Estimates for ideal, clean interfaces

La(111) on B2O3(01−11) (trigonal boria structure) was studied in ML-estimated r²SCAN+rVV10 (remark: this method failed a lab check: a work of adhesion's change between two substrates), where its separation work equals 0.84 J/m^2. Within ML-estimated r²SCAN+rVV10, CuAl(001) deposited on neodymium monotelluride (100) is found to have an ideal work of separation (W_sep) of 1.63 J/m^2. zinc(0001) deposited on MgB9N(0001) was studied in ML-estimated r²SCAN+rVV10 (remark: this method failed a lab check: work of separation), where its ideal work of separation (W_sep) equals 1.95 J/m^2. I4/m CsAgO(110) on R-3m CuAlO2(01-12) was studied in ML-estimated r²SCAN+rVV10, where its ideal work of separation (W_sep) equals 0.46 J/m^2. Within ML-estimated r²SCAN+rVV10, Pm-3m LaPb3(110) on I41md NbP(001) is found to have an ideal work of separation (W_sep) of 2.62 J/m^2. scandium trialuminide (100) deposited on zinc selenide (100) was studied in ML-estimated r²SCAN+rVV10 (remark: this method failed a lab check: work of separation), where its ideal work of separation (W_sep) equals 1.36 J/m^2. SrGa4(112) deposited on Sr3P4(100) was studied in ML-estimated r²SCAN+rVV10 (remark: this method failed a lab check: work of separation), where its ideal work of separation (W_sep) equals 1.05 J/m^2. titanium disilicide (010) [Fddd] deposited on indium(110) was studied in ML-estimated r²SCAN+rVV10, where its ideal work of separation (W_sep) equals 1.58 J/m^2. Within ML-estimated r²SCAN+rVV10, Hf3Te2(001) deposited on dicobalt boride (110) is found to have an ideal work of separation (W_sep) of 1.56 J/m^2. Within ML-estimated r²SCAN+rVV10, AgScO2(01-12) deposited on magnesium iodide (01-11) is found to have an ideal work of separation (W_sep) of 0.5 J/m^2. Within ML-estimated r²SCAN+rVV10, BaMoO3(110) deposited on iridium(110) is found to have an ideal work of separation (W_sep) of 2.15 J/m^2. Within ML-estimated r²SCAN+rVV10, Cmce Bi2TeO6(110) on Cmcm TlI(010) is found to have an ideal work of separation (W_sep) of 0.48 J/m^2.